- CsScS2 in P6_3/mmc, (10-10) surface plane: ML-RPBE ΔE_C (RPBE) 4.6 eV
- bcc Co, (110) surface plane: an ML model of the study of adsorption in HSE06+D4 (starting from r2SCAN's structures) H* adsorption energy ΔE_ads (hybrid DFT, HSE06+D4) -0.7 eV
- Ca5RhMg2 in Pbam: ML-r²SCAN estimated band gap 0.0 eV
- amorphous Si89Al6P5 oxide: ML-r2SCAN with HSE06's shift (remark: a learned potential made the glass; this method failed a lab check) estimated Tauc gap 7.7 eV
- SrZrV2O8 in C2/m: ML-r²SCAN estimated band gap 3.4 eV
- amorphous Hf50Ba24Si18Zr8 oxynitride with 29% N: ML-r²SCAN (remark: a learned potential made the glass) static k value 16
- KZn4As3 in P6_3/m: ML-r²SCAN static dielectric constant ε0 22
- glassy (ZrO2)0.837(La2O3)0.093(Al2O3)0.07: ML-r²SCAN (remark: a learned potential made the glass) static k value 23
- Ta in P6_3/mmc, isolated Si solute atom: ML-r²SCAN enthalpy of solution from the pure element -0.9 eV
- Sr4PH2I4N2F3 in Pmm2: ML-HSE06 estimated band gap 4.2 eV
- monolayer PbI2 on Ag(110): ML-r2SCAN+rVV10 work of separation without relaxation 0.4 J m-2
- 1L WSSe (S side down) contacted by Sb(01-12): ML-r2SCAN+rVV10 with HSE06 band edges (remark: this method failed a lab check) n-type barrier height 0.4 eV
- amorphous Al64Hf16Ti11La9 oxide: ML-r2SCAN+rVV10 (remark: a learned potential made the glass) modulus of elasticity in tension 139 GPa
- HfPt3 in P6_3/mmc: ML-r²SCAN resistivity ρ at 300 K 18 uOhm cm
- Nb4CoPt10C in Pmmn: ML-HSE06 estimated band gap 0.0 eV
- Sr4ZrTi3O12 in I41/a, (112) surface: ML-r²SCAN surface energy 1.3 J m-2